Estimates, from a fitted model

Columns: ML-estimated E_g [electron-volts]; ML-estimated mean atomic volume [Å³ per atom]; ML-estimated highest optical phonon frequency [cm⁻¹]
KSb5O8, 3.1 17.95 720
Nb0.03V3.97GaS8, 0.27 17.28 450
YCuSe1.96S0.04, 1.8 23.0 250
BeGeS2, 2.4 18.68 580
Hg0.5Cd0.5Te0.6Se0.35S0.05, 0.48 31.2 240
rubidium nickel iodide RbNiI3, 1.5 35.3 210
diholmium triselenide (Ho2Se3), 2.0 27.1 210
TiKAgO3, 2.9 15.11 750